Estimated by a model fitted to DFT

We ran ML-predicted r2SCAN+rVV10 on Fd-3m Pd13Te3(111) on Im-3m Nb(111) and found that its work of separation is 5.01 J/m2.

We ran ML-predicted r2SCAN+rVV10 on Rh(111) on ScAuSn(100) (remark: this method failed a lab check: work of separation) and found that its work of separation is 3.61 J/m2.

When Ge(100) on KLaS2(10-14) is calculated with ML-predicted r2SCAN+rVV10, the work of separation is 0.65 J/m2.

When Immm Nb3B4(001) on P63/mmc Nb2AlC(0001) is calculated with ML-predicted r2SCAN+rVV10, the work of separation is 4.7 J/m2.

When PtCoO2(01-12) on Ti2AlC(0001) is calculated with ML-predicted r2SCAN+rVV10, the work of separation is 5.12 J/m2.

When K2PdCl4(100) on AgCuS(100) is calculated with ML-predicted r2SCAN+rVV10, the work of separation is 0.26 J/m2.

We ran ML-predicted r2SCAN+rVV10 on Fm-3m Cu(100) on Pm-3m AuZn(100) and found that its work of separation is 2.97 J/m2.

When Cu3Al(021) on TiAl(101) is calculated with ML-predicted r2SCAN+rVV10, the work of separation is 3.36 J/m2.

We ran ML-predicted r2SCAN+rVV10 on the Cu(001)/Mo-ended Mo3Si(110) interface (remark: this method has passed no lab check, and failed one on pairs that react) and found that its work of separation is 3.93 J/m2.

We ran ML-predicted r2SCAN+rVV10 on I41/amd BaCu2O2(001) on F-43m InP(110) and found that its work of separation is 1.12 J/m2.

We ran ML-predicted r2SCAN+rVV10 on ZrSe2(0001) on SnTe(100) and found that its work of separation is 0.37 J/m2.

When LaGa2(10-12) on MoC(10-10) is calculated with ML-predicted r2SCAN+rVV10, the work of separation is 2.73 J/m2.